| Compound | Symmetry | Method | Remark | Result |
|---|---|---|---|---|
| MgCN2 | R-3m | ML-r2SCANh | without LO-TO splitting | highest phonon wavenumber at q = 0 (without LO–TO splitting) 2213 cm⁻¹ |
| Sc3Pd4Ga2 | C2/m | ML-r²SCAN | - | ħω_p 3.85 eV |
| TiRe contact to boron arsenide (110) | - | ML-r²SCAN | - | interface energy E_int 0.61 J/m2 |
| LiCu2NbS4 | P31 | ML-r²SCAN | - | shear modulus μ 13.9 GPa |